Estimates, from a fitted model

For each compound: ML-estimated Debye temperature θ_D [kelvins]; ML-estimated bulk modulus [gigapascals]; ML-estimated heat of formation [eV/atom]; ML-estimated melting temperature [kelvin]; ML-estimated thermal expansion coefficient [10⁻⁶/K]
PtMn4Ba6Se4O8 is 261, 69, -2.2, 1700, 12.1
Ce0.27Gd0.73 is 159, 31.8, -0.08, 1300, 11.4
Tl3Sc is 133, 55, -0.24, 1000, 22.8
Fe2SrGe9 is 326, 84, -0.17, 1000, 14.6
Ag5CrDyGe6 is 266, 94, -0.11, 1000, 15.9
Ni6V6Lu is 388, 176, -0.21, 1500, 10.4
CoZn2Ca2As2O2 is 273, 72, -1.5, 1500, 15.8
Cu2MgSb2 is 254, 66, -0.21, 980, 17.5